# Predictions of a model fitted to DFT for known or invented materials

When melt-quenched amorphous Sb55Se45 is calculated with ML-r2SCAN (remark: a learned potential made the glass), the static dielectric constant is 34.4.
When melt-quenched amorphous Al2O3-CaO-SiO2 (29.8 mol% SiO2 and 24.2 mol% Al2O3, balance CaO) is calculated with ML-r2SCAN (remark: a learned potential made the glass), the static dielectric constant is 8.8.
When melt-quenched amorphous Nb2O5-doped Bi2O3 (20 mol% Nb2O5) is calculated with ML-r2SCAN (remark: a learned potential made the glass), the static dielectric constant is 29.0.
When melt-quenched amorphous La2O3-HfO2-Y2O3 (35 mol% La2O3 and 4.9 mol% Y2O3, balance HfO2) is calculated with ML-r2SCAN (remark: a learned potential made the glass), the static dielectric constant is 22.3.
When melt-quenched amorphous Ti0.93Mg0.07O0.81N0.75 is calculated with ML-r2SCAN (remark: a learned potential made the glass), the static dielectric constant is 35.1.
We ran ML-r2SCAN on melt-quenched amorphous Mg55C24N13H8 (2.535 g/cm3) (remark: a learned potential made the glass) and found that its static dielectric constant is 13.4.
When melt-quenched amorphous Si47Te29As15P9 is calculated with ML-r2SCAN (remark: a learned potential made the glass), the static dielectric constant is 13.6.
We ran ML-r2SCAN on melt-quenched amorphous ZrO2-Bi2O3-HfO2 (29 mol% Bi2O3 and 9 mol% HfO2, balance ZrO2) (remark: a learned potential made the glass) and found that its static dielectric constant is 25.2.
When melt-quenched amorphous Ga2O3-HfO2 (42.9 mol% Ga2O3, balance HfO2) is calculated with ML-r2SCAN (remark: a learned potential made the glass), the static dielectric constant is 14.3.
We ran ML-r2SCAN on melt-quenched amorphous Al0.88Sr0.12O0.88N0.38 (remark: a learned potential made the glass) and found that its static dielectric constant is 9.7.
When amorphous Fe38Ba36Cu26 oxide is calculated with ML-r2SCAN (remark: a learned potential made the glass), the static dielectric constant is 13.5.
We ran ML-r2SCAN on melt-quenched amorphous Sn0.56In0.23Ga0.21O1.78 (remark: a learned potential made the glass) and found that its static dielectric constant is 14.5.
When melt-quenched amorphous B0.61Hf0.39O0.48N0.81 is calculated with ML-r2SCAN (remark: a learned potential made the glass), the static dielectric constant is 13.0.
When melt-quenched amorphous Zr0.82Ge0.1Ti0.08O2 is calculated with ML-r2SCAN (remark: a learned potential made the glass), the static dielectric constant is 22.1.
When amorphous Nb64Si16Ti16La4 oxide is calculated with ML-r2SCAN (remark: a learned potential made the glass), the static dielectric constant is 19.5.
We ran ML-r2SCAN on amorphous Si48N22C24H6 at 2.540 g/cm³ (remark: a learned potential made the glass) and found that its static dielectric constant is 10.2.
We ran ML-r2SCAN on melt-quenched amorphous Hf0.82Sc0.18O0.94N0.65 (remark: a learned potential made the glass) and found that its static dielectric constant is 24.0.
We ran ML-r2SCAN on melt-quenched amorphous Se63Sb14Ge13As10 (remark: a learned potential made the glass) and found that its static dielectric constant is 12.8.
We ran ML-r2SCAN on melt-quenched amorphous Si0.93Sr0.07O1.48N0.3 (remark: a learned potential made the glass) and found that its static dielectric constant is 5.33.
When amorphous Te70Al20Fe10 oxide is calculated with ML-r2SCAN (remark: a learned potential made the glass), the static dielectric constant is 16.4.
When melt-quenched amorphous ZnO-In2O3-MgO (32.7 mol% MgO and 21.2 mol% In2O3, balance ZnO) is calculated with ML-r2SCAN (remark: a learned potential made the glass), the static dielectric constant is 13.2.
We ran ML-r2SCAN on melt-quenched amorphous In0.45Zn0.28Sn0.27O1.495 (remark: a learned potential made the glass) and found that its static dielectric constant is 15.4.
When amorphous Sc88Ca12 oxynitride with 14% N is calculated with ML-r2SCAN (remark: a learned potential made the glass), the static dielectric constant is 20.5.
We ran ML-r2SCAN on melt-quenched amorphous La2O3-Ta2O5-SiO2 (36.4 mol% Ta2O5 and 13.1 mol% SiO2, balance La2O3) (remark: a learned potential made the glass) and found that its static dielectric constant is 20.5.